Surrogate-model predictions

Within ML-estimated r²SCAN+rVV10, Zr3AlN(021) (Cmcm) deposited on copper(111) (Fm-3m) is found to have an interfacial work of separation of 3.54 J/m^2.
beryllium carbide (111) (Fm-3m) deposited on Mg4Nb2O9(0001) (P-3c1) was studied in ML-estimated r²SCAN+rVV10, where its interfacial work of separation equals 1.61 J/m^2.
Within ML-estimated r²SCAN+rVV10, SrAg5(10-10) (P6/mmm) deposited on niobium(100) (Im-3m) is found to have an interfacial work of separation of 2.72 J/m^2.
Within ML-estimated r²SCAN+rVV10, barium bromide (001) (Pnma) deposited on gallium fluoride (0001) (R-3c) is found to have an interfacial work of separation of 0.89 J/m^2.
Within ML-estimated r²SCAN+rVV10, copper gallium oxide (01-12) (R-3m) deposited on Ca4Bi2O(001) (I4/mmm) is found to have an interfacial work of separation of 0.77 J/m^2.
Within ML-estimated r²SCAN+rVV10, AlGaN2(010) (Pmc2_1) [wurtzite (10-10)] deposited on lanthanum oxysulfide (01-11) (P-3m1) is found to have an interfacial work of separation of 1.04 J/m^2.
lead sulfide (110) (Fm-3m) deposited on cesium tellurium chloride (110) (Fm-3m) was studied in ML-estimated r²SCAN+rVV10, where its interfacial work of separation equals 0.28 J/m^2.
Within ML-estimated r²SCAN+rVV10, PtTe(0001) (R-3m) deposited on arsenic telluride (100) (C2/m) (remark: this method failed a lab check: work of separation) is found to have an interfacial work of separation of 0.28 J/m^2.